Learned estimates of DFT results for known or invented materials (not simulated directly).

monoclinic Ti2Rh2BiAs [Pm], Vac_As; ML-DFT-HSE06 (remark: further charges may be stable); charge-state transition level (1−/0) referenced to the VBM 0.64 eV
monoclinic C2SO4F4 [P21/c], C_i; ML-r2SCAN with HSE06 band edges (remark: further charges may be stable); charge-state transition level (1−/0) referenced to the VBM 5.19 eV